Estimates from a network trained on simulations (not calculations):

Rh2RuTe6(100) surface (Pnma) by ML-r2SCAN+rVV10 → work function φ 4.96 eV
AlWNi2(221) surface (Fm-3m) by ML-r²SCAN → work function φ 4.67 eV
Mo5B2In (I4/mcm), (001) surface by ML-r²SCAN → work function φ 4.21 eV
BaCu4As2(10-17) surface (R-3m) by ML-r2SCAN+rVV10 → work function φ 3.57 eV
Ti4ScP4N(310) surface (I4/m) by ML-r²SCAN → work function φ 4.03 eV
Lu8Cd(001) surface (I4/mmm) by ML-r²SCAN → work function φ 3.27 eV
Hf5Zr5In8(0001) surface (R3) by ML-r²SCAN → work function φ 3.92 eV
Ba2InGe2(110) surface (Ibam) by ML-r²SCAN → work function φ 2.32 eV
Ba6Au5P (Immm), (103) surface by ML-r²SCAN → work function φ 2.32 eV
Cu3FeS4(103) surface (I-42m) by ML-r²SCAN → work function φ 5.97 eV
Co2AlSi(100) surface (Fm-3m) by ML-r²SCAN → work function φ 4.31 eV
Fe6CoB2W(113) surface (Amm2) by ML-r²SCAN → work function φ 4.67 eV
Sc5Mn2B8(123) surface (Immm) by ML-r²SCAN → work function φ 3.75 eV
BeWGe(100) surface (Cmcm) by ML-r²SCAN → work function φ 4.68 eV
HoCu4Ni(110) surface (F-43m) by ML-r²SCAN → work function φ 3.99 eV
BaPt2SnSb (P4/nmm), (112) surface by ML-r²SCAN → work function φ 3.64 eV